# Values estimated by a neural network (not calculations)

[ML-r2SCAN] Hf5Zr6N8 (C2/m), (100) surface: surface energy = 2.27 J/m2
[ML-HSE06] InAsSe (P-1, no. 2): predicted band gap = 0.94 eV
[ML-r2SCAN] Na2TaNbO6 (R3, no. 146), neutral O monovacancy, O-rich growth conditions: formation energy = 6.28 eV
[ML-r2SCAN+rVV10] YAlO3 (C2/m), (100) surface: ionization potential = 6.39 eV
[ML-r2SCAN+rVV10] CsHgI3(0001) surface (P3_121, no. 152): surface energy = 0.15 J/m2
[ML-HSE06] Y3GeS7WO24 (P1, no. 1): predicted band gap = 2.41 eV
[ML-r2SCAN+rVV10] NbSiS (P4/nmm, no. 129): bulk modulus = 79 GPa
[ML-r2SCAN] Pt12AgZn3 (P4/mmm, no. 123): resistivity at 300 K = 20.1 μΩ cm
[ML-r2SCAN+rVV10 with HSE06 band edges] film of Ta2O5 (100) [C2/c] on CuAlS2 (101) [I-42d], coincidence cell 2: valence offset (film less substrate) = -3.32 eV
[ML-r2SCAN] NiCuGa2S4 (I-42m, no. 121), temp. 300 K: isotopically pure lattice thermal conductivity = 13.9 W/(m K)
[ML-r2SCAN+rVV10 with HSE06 band edges] film of ThS2 (001) [Pnma] on NaRhO2 (10-14) [R-3m]: valence offset (film less substrate) = 0.22 eV
[ML-HSE06+D3] SnNi2 (Cmce, no. 64): formation energy = -0.11 eV/atom
[ML-r2SCAN] Cl in Au at 800 K: free energy of segregation to grain boundaries = -0.51 eV
[ML-r2SCAN] Sn(PO4)(OH) (P-1): bulk modulus = 65 GPa
[ML-r2SCAN+rVV10 with HSE06 band edges] 1L ZrS3/NbSe2 (remark: this method failed a lab check): electron barrier = 1.06 eV
[ML-r2SCAN] Ru (P6_3/mmc, no. 194), dilute Sn solute: heat of solution from its element = 0.83 eV